Machine-learning estimates, not calculations

Sr(111)/KCl(001) interface by ML-predicted r²SCAN+rVV10 (remark: this method failed a lab check: a work of adhesion's change between two substrates) -> work of separation 0.21 J/m²
cubic Pt(111) on top of trigonal Ho₂O₂Se(0001) by ML-predicted r²SCAN+rVV10 (remark: this method failed a lab check: work of separation) -> work of separation 1.36 J/m²
cubic NbRh₃(100) on top of cubic VN(100) by ML-predicted r²SCAN+rVV10 -> work of separation 3.01 J/m²
P-3m1 Ag2F(01-11) on Cmcm HfGe2(021) by ML-predicted r²SCAN+rVV10 -> work of separation 1.43 J/m²
cubic YPt₂(100) on top of cubic CaS(100) by ML-predicted r²SCAN+rVV10 (remark: this method failed a lab check: work of separation) -> work of separation 1.05 J/m²
cubic SrPd₂(100) on top of cubic LiTl(100) by ML-predicted r²SCAN+rVV10 -> work of separation 1.77 J/m²
P-3m1 HfS2(0001) on Fm-3m Ar(110) by ML-predicted r²SCAN+rVV10 -> work of separation 0.13 J/m²
orthorhombic ZnO₂H₂(001) on top of cubic Na₂Te(110) by ML-predicted r²SCAN+rVV10 -> work of separation 0.9 J/m²
cubic ZrO₂(110) on top of cubic LiI(110) by ML-predicted r²SCAN+rVV10 -> work of separation 0.78 J/m²
Cmcm ScGe(001) on R-3m Ge4As2Te7(0001) by ML-predicted r²SCAN+rVV10 (remark: this method failed a lab check: work of separation) -> work of separation 0.92 J/m²
rhombohedral Ba₃P₂O₈(0001) on top of orthorhombic YScO₃(110) by ML-predicted r²SCAN+rVV10 -> work of separation 1.25 J/m²
cubic Ni(100) on top of rhombohedral La₂GeI₂(0001) by ML-predicted r²SCAN+rVV10 (remark: this method failed a lab check: work of separation) -> work of separation 0.6 J/m²
cubic TmAu(110) on top of cubic AgBr(111) by ML-predicted r²SCAN+rVV10 (remark: this method failed a lab check: work of separation) -> work of separation 1.76 J/m²
Fddd TiSi2(001) on I4/mcm CuAl2(110) by ML-predicted r²SCAN+rVV10 -> work of separation 3.05 J/m²
K(110)/AlF₃(011̄2) interface by ML-predicted r²SCAN+rVV10 (remark: this method failed a lab check: a work of adhesion's change between two substrates) -> work of separation 0.6 J/m²
I4/mcm Co2B(110) on Fm-3m KCl(100) by ML-predicted r²SCAN+rVV10 (remark: this method failed a lab check: work of separation) -> work of separation 0.53 J/m²
hexagonal NiSb(0001) on top of hexagonal BeO(101̄0) by ML-predicted r²SCAN+rVV10 (remark: this method failed a lab check: work of separation) -> work of separation 1.14 J/m²
cubic ScPt₃(100) on top of cubic FeS₂(100) by ML-predicted r²SCAN+rVV10 (remark: this method failed a lab check: work of separation) -> work of separation 2.37 J/m²
hexagonal MoC(101̄0) on top of hexagonal Ta₂AlC(0001) by ML-predicted r²SCAN+rVV10 -> work of separation 6.15 J/m²
P63/mmc Sr(0001) on P63mc ZnS(0001)B by ML-predicted r²SCAN+rVV10 (remark: this method failed a lab check: work of separation) -> work of separation 1.67 J/m²
cubic Cs(110) on top of orthorhombic FeAl₃Si₂(110) by ML-predicted r²SCAN+rVV10 -> work of separation 0.92 J/m²
GaSe(0001) (P6̄m2) on top of monoclinic GdNbO₄(110) by ML-predicted r²SCAN+rVV10 -> work of separation 0.35 J/m²
hexagonal TaB₂(101̄1) on top of orthorhombic TaVO₅(100) by ML-predicted r²SCAN+rVV10 (remark: this method failed a lab check: work of separation) -> work of separation 0.66 J/m²
tetragonal WSi₂(101) on top of hexagonal MnTe(101̄0) by ML-predicted r²SCAN+rVV10 (remark: this method failed a lab check: work of separation) -> work of separation 1.2 J/m²